At the ML-HSE06 level, TaSe3 [I4/mmm] shows a predicted band gap of 0.00 eV.
At the ML-HSE06 level, Cs4Cu2BiSb [Amm2] shows a predicted band gap of 1.57 eV.
According to ML-HSE06, NaNiUSe3 [Cmcm] has a predicted band gap of 0.95 eV.
At the ML-G0W0 with spin-orbit coupling level, Sr3Ga4O9 [P-1] shows a predicted band gap of 5.55 eV.
According to ML-HSE06, Cs2UTe4 [I4/mmm] has a predicted band gap of 0.22 eV.
According to ML-HSE06, C8H9BrF3NNa [P1] has a predicted band gap of 4.45 eV.
At the ML-HSE06 level, Mg3GeF8 [Cm] shows a predicted band gap of 6.21 eV.
According to ML-HSE06, Ba7CoRh8Te8O48 [P1] has a predicted band gap of 1.46 eV.
At the ML-HSE06 level, Be6Si3Sn2GeN12 [Pm] shows a predicted band gap of 4.62 eV.
According to ML-HSE06, MgSiSeO6 [P4_2nm] has a predicted band gap of 3.00 eV.
At the ML-HSE06 level, MgInTiS4 [Imma] shows a predicted band gap of 1.61 eV.
According to ML-HSE06, Zn4B2O7 [C2] has a predicted band gap of 4.14 eV.
At the ML-HSE06 level, ZrTa2Se6 [C2/m] shows a predicted band gap of 0.00 eV.
According to ML-HSE06, Fr2SrNpTe4 [P2/m] has a predicted band gap of 1.19 eV.
According to ML-HSE06, Ca4Mg4Ag7F23 [P2_1/c] has a predicted band gap of 3.88 eV.
At the ML-HSE06 level, NbSn3W7Se25 [P2_1/m] shows a predicted band gap of 0.00 eV.